rhombohedral B2O3NH3 (R3) was studied in ML-r²SCAN, where its elastic constant (C11) equals 161 GPa.
monoclinic Ni4Ge3Sn (P21/m) was studied in ML-r²SCAN, where its elastic constant (C11) equals 222 GPa.
Within ML-r²SCAN, tetragonal YMgRh4Al2 (P4/mmm) is found to have an elastic constant (C11) of 262 GPa.
Within ML-r²SCAN, orthorhombic MgNi2Ga5 (Immm) is found to have an elastic constant (C11) of 138 GPa.
cubic La4RuIn (F-43m) was studied in ML-r²SCAN, where its elastic constant (C11) equals 72 GPa.
monoclinic SbSn4In2Se (P2/m) was studied in ML-r2SCAN+rVV10, where its elastic constant (C11) equals 79 GPa.
monoclinic Y2Cr2Ge2C (C2/m) was studied in ML-r²SCAN, where its elastic constant (C11) equals 196 GPa.
monoclinic HfRh5C6 (C2/m) was studied in ML-r²SCAN, where its elastic constant (C11) equals 392 GPa.
Within ML-r²SCAN, tetragonal Ca2NiCrN2 (P42/mnm) is found to have an elastic constant (C11) of 197 GPa.
monoclinic Mg3IrSi3 (C2/m) was studied in ML-r²SCAN, where its elastic constant (C11) equals 161 GPa.
MgPt5 (Im-3) was studied in ML-r²SCAN, where its elastic constant (C11) equals 311 GPa.
tetragonal Gd4La2O (I4/mmm) was studied in ML-r²SCAN, where its elastic constant (C11) equals 78 GPa.
Within ML-r²SCAN, AcPtBi (F-43m) is found to have an elastic constant (C11) of 125 GPa.
Within ML-r²SCAN, HfNi2Au (P4/mmm) is found to have an elastic constant (C11) of 259 GPa.
Within ML-r²SCAN, orthorhombic Sb3S4 (Cmmm) is found to have an elastic constant (C11) of 82 GPa.
orthorhombic CeNbZn (Pnma) was studied in ML-r²SCAN, where its elastic constant (C11) equals 112 GPa.
Within ML-r²SCAN, monoclinic Sc3Ni2Si4 (C2/m) is found to have an elastic constant (C11) of 219 GPa.
Within ML-r2SCAN+rVV10, Ra7Sb3O2 (I4/mmm) is found to have an elastic constant (C11) of 61 GPa.
Within ML-r²SCAN, tetragonal RbCuTe (I4/mmm) is found to have an elastic constant (C11) of 48 GPa.
triclinic O14H20N6SbS4 (P-1) was studied in ML-r2SCAN+rVV10, where its elastic constant (C11) equals 41 GPa.
Within ML-r²SCAN, Ge4Nb2V (P-1) is found to have an elastic constant (C11) of 267 GPa.
orthorhombic RbPdTe (Pmma) was studied in ML-r2SCAN+rVV10, where its elastic constant (C11) equals 57 GPa.
monoclinic Ca3Ge4P6 (P21/m) was studied in ML-r²SCAN, where its elastic constant (C11) equals 109 GPa.
monoclinic Hf5C6 (C2/m) was studied in ML-r²SCAN, where its elastic constant (C11) equals 473 GPa.